Estimated by a model fitted to DFT

{"compound": "SiC", "space_group": "P63mc", "system": "Co migration by the interstitial mechanism, 4H, charge +1", "method": "estimated DFT-r2SCAN", "migration barrier [eV]": 2.21}
{"compound": "diamond cubic Si", "system": "platinum–nitrogen defect pair (Pt_Si–N_i)", "method": "surrogate DFT-HSE06", "binding energy (Pt_Si^× + N_i^× ⇌ (Pt_Si-N_i)^×, energy cost of separating the pair) [eV]": 1.47}